SiCu2Ti2 (Pmmn)
functional: ML-r2SCAN meta-GGA
cohesive energy: 4.77 eV/atom

MgZn2Ag7Au14 (P2/m)
functional: ML-r2SCAN meta-GGA
cohesive energy: 3.17 eV/atom